A fitted model's guesses for known or invented materials (not calculations)

U₆Fe₁₅Ge₃C₂(010) surface [Pnma] by ML-r2SCAN => surface energy 1.88 J/m2
Pt₂IrTe₆(201̄) surface [C2/m] by ML-r2SCAN+rVV10 => surface energy 0.41 J/m2
Sc5Ti15Si16 [P21/m], (10-2) surface by ML-r2SCAN => surface energy 1.94 J/m2
Mn₂Al₃(100) surface [C2/c] by ML-PBEsol => surface energy 1.95 J/m2